Crystal  Space group  Case  Theory  Result
(001)-oriented Ti₂P₃Se surface  P4mm  -  ML-RPBE  DFT-RPBE adsorption energy E_ads of N 0.64 eV
(0001)-oriented Bi₃AsSe₃ surface  R3m  -  an ML model of the study of adsorption in HSE06 (starting from r²SCAN's structures)  HSE06 ΔE_ads(H) 0.97 eV
(100)-oriented orthorhombic NiNd₂O₄ surface  Cmce  -  an ML model of the study of adsorption in HSE06 (starting from r²SCAN's structures)  ΔE_ads(CO) at the HSE06 level -0.63 eV
(203)-oriented SnRb₂O₂ surface  P2₁2₁2₁  -  an ML model of the study of adsorption in HSE06 (starting from r²SCAN's structures)  HSE06 ΔE_ads(C) 4.49 eV
(112)-oriented Cu₉ScSi₄ surface  I4/mcm  -  ML-RPBE  ΔE_ads(CO) at the RPBE level -0.93 eV
(001)-oriented Ag₂Pt₅U surface  P4/mmm  -  ML-RPBE  DFT-RPBE adsorption energy E_ads of S -0.60 eV
(010)-oriented MoCrBaTe₄ surface  Pm  -  ML-RPBE  DFT-RPBE adsorption energy E_ads of O -0.07 eV
(100)-oriented AuPtSc₂ surface  P4/mmm  -  an ML model of the study of adsorption in HSE06+D4 (starting from r²SCAN's structures)  E_ads(H) from HSE06+D4 -0.85 eV
(201̄)-oriented Zn₃RhCa₃ surface  C2/m  -  ML-r²SCAN  r²SCAN adsorption energy of CO -1.71 eV
Ti4CuAl5  P4/m  (121) surface  ML-RPBE  ΔE_ads(OH) at the RPBE level -1.68 eV
Al4Co7Ni21  Fm-3m  (211) surface  ML-RPBE  DFT-RPBE adsorption energy E_ads of H -0.52 eV
(110)-oriented AlZnS₂ surface  I4̄2d  -  an ML model of the study of adsorption in HSE06 (starting from r²SCAN+rVV10's structures)  HSE06 ΔE_ads(S) -0.30 eV
(041)-oriented rhodium monoboride surface  Cmcm  -  ML-r²SCAN  E_ad of O using r²SCAN -0.77 eV
(010)-oriented MnNi₃O₅ surface  C2/m  -  an ML model of the study of adsorption in HSE06+D4 (starting from r²SCAN's structures)  CO adsorption energy (HSE06+D4) -1.25 eV
(201̄)-oriented Sn₅Se₅S surface  Pm  -  an ML model of the study of adsorption in HSE06 (starting from r²SCAN+rVV10's structures)  HSE06 ΔE_ads(O) 1.57 eV
(301)-oriented Ir₄Cu₅ surface  I4/mmm  -  ML-RPBE  DFT-RPBE adsorption energy E_ads of H -0.43 eV